{"formula": "V₅Rb₃O₁₄", "sg": "No. 157", "xc": "ML-DFT-r2SCAN", "vibrational free energy F_vib at T = 1000 K [meV atom⁻¹]": -259}
{"formula": "MoNa₂Te₄O₁₂", "sg": "No. 15", "xc": "ML-DFT-HSE06", "estimated smallest direct gap [eV]": 3.82}